A fitted model's guesses (not simulated directly)

ZnO (10-10) with a CuSe2 overlayer by ML-r²SCAN with HSE06 band edges (remark: this method failed a lab check) => n-type barrier height 0.76 eV